Estimated by a model fitted to DFT

- tetragonal SnO$_{2}$ (100)/rhombohedral AgInO$_{2}$ (01$\bar{1}$2) interface: ML-estimated r²SCAN+rVV10 work of separation 1.3 J/m²
- cubic LaTe (100)/cubic SrMg (110) interface: ML-estimated r²SCAN+rVV10 work of separation 0.8 J/m²
- orthorhombic Pb$_{3}$O$_{4}$ (100)/trigonal La$_{2}$O$_{3}$ (0001) interface: ML-estimated r²SCAN+rVV10 work of separation 0.9 J/m²
- P63/mmc Os(0001) on I4/mmm WSi2(001): ML-estimated r²SCAN+rVV10 work of separation 4.4 J/m²
- Td-TaIrTe$_{4}$ (001)/monoclinic Ba$_{2}$Bi$_{2}$O$_{5}$ (100) interface: ML-estimated r²SCAN+rVV10 (remark: this method failed a lab check: work of separation) work of separation 0.3 J/m²
- orthorhombic FeP$_{2}$ (101)/orthorhombic SrZrO$_{3}$ (010) interface: ML-estimated r²SCAN+rVV10 work of separation 1.8 J/m²
- orthorhombic W$_{2}$C (010)/rhombohedral RbLuS$_{2}$ (10$\bar{1}$4) interface: ML-estimated r²SCAN+rVV10 (remark: this method failed a lab check: work of separation) work of separation 1.4 J/m²
- orthorhombic CaSO$_{4}$ (001)/trigonal HfS$_{2}$ (0001) interface: ML-estimated r²SCAN+rVV10 work of separation 0.2 J/m²
- AlB2-type YSi$_{2}$ (10$\bar{1}$0)/L12 NbIr$_{3}$ (100) interface: ML-estimated r²SCAN+rVV10 work of separation 6.3 J/m²
- tetragonal TaP (001)/cubic ZrIr$_{3}$ (111) interface: ML-estimated r²SCAN+rVV10 work of separation 5.5 J/m²
- P-3m1 SrZn2P2(0001) on P63mc CdS(10-10): ML-estimated r²SCAN+rVV10 work of separation 0.9 J/m²
- cubic Fe$_{4}$N (100)/orthorhombic Ru$_{5}$Si$_{3}$ (010) interface: ML-estimated r²SCAN+rVV10 work of separation 4.8 J/m²
- cubic Nb$_{3}$Al$_{2}$C (100)/tetragonal MoO$_{2}$ (001) interface: ML-estimated r²SCAN+rVV10 work of separation 3.4 J/m²
- tetragonal Fe$_{2}$B (001)/rhombohedral B (01$\bar{1}$2) interface: ML-estimated r²SCAN+rVV10 (remark: this method failed a lab check: work of separation) work of separation 4.3 J/m²
- P63/mmc Zn(0001) on Pbcn W2C(010): ML-estimated r²SCAN+rVV10 work of separation 3.2 J/m²
- pyrochlore Gd$_{2}$Ti$_{2}$O$_{7}$ (100)/monoclinic TaON (100) interface: ML-estimated r²SCAN+rVV10 work of separation 1.7 J/m²
- cubic Li$_{2}$S (111)/tetragonal YPO$_{4}$ (100) interface: ML-estimated r²SCAN+rVV10 work of separation 0.5 J/m²
- cubic SrS (100)/defect chalcopyrite ZnIn$_{2}$Te$_{4}$ (100) interface: ML-estimated r²SCAN+rVV10 work of separation 0.3 J/m²
- orthorhombic CoB (001)/hexagonal Mg (10$\bar{1}$0) interface: ML-estimated r²SCAN+rVV10 work of separation 3.6 J/m²
- monoclinic Ta$_{2}$Te$_{3}$ (20$\bar{1}$)/tetragonal CrO$_{2}$ (101) interface: ML-estimated r²SCAN+rVV10 work of separation 0.6 J/m²
- cubic K$_{2}$SnCl$_{6}$ (110)/rhombohedral KYS$_{2}$ (0001) interface: ML-estimated r²SCAN+rVV10 work of separation 0.2 J/m²
- fcc Pt (110)/layered LiNbO$_{2}$ (0001) interface: ML-estimated r²SCAN+rVV10 (remark: this method failed a lab check: work of separation) work of separation 1.5 J/m²
- orthorhombic BaPd (010)/cubic ErAuSn (110) interface: ML-estimated r²SCAN+rVV10 (remark: this method failed a lab check: work of separation) work of separation 1.5 J/m²
- 413 MAX phase AlTi$_{4}$N$_{3}$ (0001)/rhombohedral RbHoSe$_{2}$ (11$\bar{2}$0) interface: ML-estimated r²SCAN+rVV10 (remark: this method failed a lab check: work of separation) work of separation 1.7 J/m²